Surrogate-model predictions

crystal & system & functional & remark & result \\
\hline
monoclinic HfO2 & first-neighbour pair formed by the Nb_Hf substitutional defect and Ta occupying one Hf site & ML-predicted HSE06 & shallow levels aren't counted & transition level above valence band (0/-1) 4.75 eV \\
alpha-GaN & one O atom in place of a host N atom in the first coordination shell of a single W atom replacing Ga & estimated HSE06 & shallow levels aren't counted & +4/+3 charge-state transition energy above the VBM 0.43 eV \\
α-alumina & pair made of a vanadium interstitial and a H interstitial & surrogate HSE06 hybrid DFT & shallow levels aren't counted & (4+/3+) thermodynamic transition level above the valence band edge 1.91 eV \\
wurtzite AlN & As on N's site next to Ga on Al's site & surrogate HSE06 & shallow levels aren't counted & transition level above valence band (+2/+1) 0.72 eV \\